Estimated by a model fitted to DFT

rutile GeO2 (P42/mnm), substitutional Li on the Ge sublattice beside a Cl_O substitution by ML-predicted HSE06 (remark: shallow levels aren't counted) -> energy of the 0/-1 transition above the valence band top 1.2 eV
HfZrO4 (Pc), Sc_Zr-Si_O complex, an ordered alloy by ML-HSE06 (remark: shallow levels aren't counted) -> +1/-1 charge-state transition energy above the VBM 3.27 eV
wurtzite ZnO (P63mc), Li_i defect with a single Zn interstitial as its nearest neighbour by surrogate HSE06 (remark: shallow levels aren't counted) -> +3/+1 charge-state transition energy above the VBM 2.28 eV
low quartz (SiO2), Sb substituting for Si paired with a Cr interstitial by ML-HSE06 (remark: shallow levels aren't counted) -> (+2/+1) level measured from the valence band maximum 2.1 eV